Q: What does ML-r²SCAN with HSE06's shift give for amorphous Zn0.67Al0.33O0.511N0.436 (remark: a learned potential made the glass; this method failed a lab check)?
A: The predicted Tauc gap is 2.47 eV.

Task: estimate the ML-r²SCAN with HSE06's shift result for amorphous (Ta2O5)0.655(TiO2)0.23(Bi2O3)0.115 (remark: a learned potential made the glass; this method failed a lab check).
Answer: predicted Tauc gap 4.33 eV

Q: What does ML-r²SCAN with HSE06's shift give for amorphous Hf70Ta18Mg12 oxide (remark: a learned potential made the glass; this method failed a lab check)?
A: The predicted Tauc gap is 5.07 eV.

Task: estimate the ML-r²SCAN with HSE06's shift result for amorphous S70P30 (remark: a learned potential made the glass; this method failed a lab check).
Answer: predicted Tauc gap 2.75 eV